Estimates for ideal, clean interfaces

According to estimated r²SCAN+rVV10, orthorhombic Ti₆Ge₅(011) on top of orthorhombic GeSe(100) (remark: this method failed a lab check: work of separation) has a work of separation of 1.9 J/m².
According to estimated r²SCAN+rVV10, C49 ZrSi₂(010) on top of cubic LuMg(110) has a work of separation of 3.3 J/m².
At the estimated r²SCAN+rVV10 level, perovskite Ti₃AlN(100) on top of orthorhombic ScGe(001) shows a work of separation of 2.5 J/m².
At the estimated r²SCAN+rVV10 level, tetragonal MnIr(101) on top of hexagonal Ni₃N(0001) shows a work of separation of 4.5 J/m².
According to estimated r²SCAN+rVV10, cubic NaF(100) on top of thortveitite-type Lu₂Si₂O₇(010) has a work of separation of 1 J/m².
According to estimated r²SCAN+rVV10, Im-3m Fe(100) on P63/mmc Ti(10-10) has a work of separation of 5.2 J/m².
At the estimated r²SCAN+rVV10 level, hexagonal Co(0001) on top of orthorhombic CuTe(001) shows a work of separation of 1.1 J/m².
At the estimated r²SCAN+rVV10 level, chalcopyrite AgAlTe₂(110) on top of cubic CsBr(110) shows a work of separation of 0.2 J/m².
At the estimated r²SCAN+rVV10 level, cubic LiBr(110) on top of cubic KMgF₃(100) shows a work of separation of 0.5 J/m².
At the estimated r²SCAN+rVV10 level, hexagonal Ru₇B₃(10-10) on top of orthorhombic InSbS₃(001) (remark: this method failed a lab check: work of separation) shows a work of separation of 2.4 J/m².
According to estimated r²SCAN+rVV10, I41/amd TiO2(112) on I41/a CaMoO4(001) has a work of separation of 1.6 J/m².
At the estimated r²SCAN+rVV10 level, C2/m NbAs2(20-1) on P4/mcc TaTe4(100) shows a work of separation of 0.6 J/m².